Surrogate-model predictions

Compound	Symmetry	Case	Functional	Remark	Result
monoclinic zirconium dioxide	P2₁/c, No. 14	Ge diffusing interstitially, 2+ charge state	surrogate r²SCAN	-	migration barrier 2.84 eV
MgO	Fm-3m	Zn on Mg's site next to a vacancy of O	estimated HSE	shallow levels aren't counted	transition level above valence band (0/-1) 6.24 eV
ZB gallium arsenide	-	N in an interstitial position paired with a Mg substitutional on Ga	ML-HSE	-	binding energy (positive if they attract) (between neutral defects) 1.08 eV
2H-MoS2	P63/mmc	Nb on Mo's site next to interstitial Na	surrogate HSE	-	binding energy (positive if they attract) (Nb_Mo(-1) + Na_i(+1) → Nb_Mo–Na_i(0)) 0.38 eV
β-Ga2O3	C2/m	Sn on Ga's site next to Te on O's site	ML-predicted HSE	-	binding energy (positive if they attract) (between neutral defects) -0.12 eV
rhombohedral perovskite LAO	-	O antisite on the La site paired with a Cd substitutional on Al	surrogate HSE	-	binding energy (positive if they attract) (Cd_Al(-1) + O_La(-3) → Cd_Al–O_La(-4)) 0.2 eV
h-BN	P63/mmc	C on B's site next to Ti on B's site	estimated HSE	-	binding energy (positive if they attract) (Fermi level at mid-gap) 0.48 eV
wurtzite gallium nitride	-	Ni in an interstitial position paired with a Si substitutional on Ga	ML-HSE	shallow levels aren't counted	transition level above valence band (+2/+1) 1.23 eV